Estimated by a model fitted to DFT

Compound; Symmetry; Case; Functional; Remark; Result
ferroelectric orthorhombic hafnium oxide; -; defect pair of a Cu interstitial defect and Ti replacing Hf; ML-estimated HSE; shallow levels aren't counted; (+3/+2) level relative to the valence band maximum 0.74 eV
bixbyite In2O3; Ia-3; As on In's site next to Ca on In's site; ML-estimated HSE; -; binding energy for (As(In)-Ca(In))• from As(In)•• + Ca(In)′ (isolated defects minus complex) 1.12 eV
zircon-type ZrSiO4; I4_1/amd; Pd(i) diffusion, q=+2; ML-predicted r²SCAN; -; migration barrier 0.81 eV
m-zirconia; -; defect pair of a Cu interstitial defect and Y replacing Zr; ML-HSE; -; binding energy for neutral defects (isolated defects minus complex) 4.57 eV
h-boron nitride; P6_3/mmc; defect pair of S replacing N and Ba replacing B; surrogate HSE; -; binding energy for (Ba(B)-S(N))× from Ba(B)′ + S(N)• (isolated defects minus complex) 2.05 eV
rutile tin dioxide; P4_2/mnm; Cr(i) diffusion, q=+2; surrogate r²SCAN; -; migration barrier 0.78 eV
wurtzite ZnO; P63mc; Ag on Zn's site next to Fe on Zn's site; surrogate HSE; -; binding energy for (Ag(Zn)-Fe(Zn))• from Ag(Zn)× + Fe(Zn)• (isolated defects minus complex) 0.37 eV
WSe2; P63/mmc; Sb migration by the interstitial mechanism, bulk 2H, charge +1; estimated HSE; -; migration barrier 1.03 eV
tetragonal SrTiO3; I4/mcm; Nb on Ti's site next to Zr on Sr's site; ML-HSE; -; binding energy for (Nb(Ti)-Zr(Sr))• from Nb(Ti)• + Zr(Sr)× (isolated defects minus complex) -0.01 eV
cubic Y2O3; Ia-3; Hf on Y's site next to interstitial Mn; surrogate HSE; shallow levels aren't counted; (-1/-2) level relative to the valence band maximum 5.64 eV
ordered ferroelectric HZO; Pc; Mn(i) diffusion, q=+2; ML-r²SCAN; -; migration barrier 2.42 eV
wurtzite aluminum nitride; -; defect pair of a missing Al atom and Sn replacing Al; ML-HSE; -; binding energy for n-type limit, EF = Ec (isolated defects minus complex) -0.3 eV
tetragonal tin monoxide; -; defect pair of La replacing Sn and Ga replacing Sn; ML-HSE; -; binding energy for neutral defects (isolated defects minus complex) 0.82 eV
wurtzite GaN; P63mc; Mg on Ga's site next to interstitial C; surrogate HSE; -; binding energy for (Mg(Ga)-C(i))• from Mg(Ga)′ + C(i)•• (isolated defects minus complex) 1.54 eV
InGaZnO4 (IGZO); P2/m; defect pair of a native O interstitial and Ti replacing In, an ordered alloy; surrogate HSE; -; binding energy for (Ti(In)-O(i))′ from Ti(In)• + O(i)′′ (isolated defects minus complex) 1.22 eV
low quartz (silica); -; defect pair of a F interstitial defect and Nb replacing Si; surrogate HSE; shallow levels aren't counted; (-1/-2) level relative to the valence band maximum 6.96 eV
cubic scandium oxide; Ia-3; defect pair of a K interstitial defect and a Cr interstitial defect; ML-HSE; -; binding energy for (Cr(i)-K(i))• from Cr(i)× + K(i)• (isolated defects minus complex) 0.27 eV
zincblende gallium arsenide; F-43m; vacancy-mediated W diffusion on the Ga sublattice, q=-2; estimated r²SCAN; -; migration barrier 2.22 eV
CuAu-I ordered InGaAs2; P-4m2; Y on In's site next to interstitial K, an ordered alloy; estimated HSE; -; binding energy for neutral defects (isolated defects minus complex) 0.06 eV
rutile germanium dioxide; P4_2/mnm; defect pair of Sr replacing Ge and Ba replacing Ge; ML-predicted HSE; shallow levels aren't counted; (-3/-4) level relative to the valence band maximum 2.73 eV
HfSiO4 (hafnium silicate); I4_1/amd; defect pair of Ga replacing Si and Ag replacing Hf; surrogate HSE; -; binding energy for (Ag(Hf)-Ga(Si))× from Ag(Hf)× + Ga(Si)× (isolated defects minus complex) 0.65 eV
beta-silicon nitride; P6_3/m; defect pair of antisite Si on the N sublattice and Be replacing Si; estimated HSE; -; binding energy for (Be(Si)-Si(N))•• from Be(Si)× + Si(N)•• (isolated defects minus complex) 6.19 eV
SiC; F-43m; Sn migration by the interstitial mechanism, 3C, charge 0; ML-r²SCAN; -; migration barrier 2.25 eV
hexagonal lanthanum oxide; -; defect pair of a Ni interstitial defect and Li replacing La; ML-estimated HSE; shallow levels aren't counted; (+2/+1) level relative to the valence band maximum 0.91 eV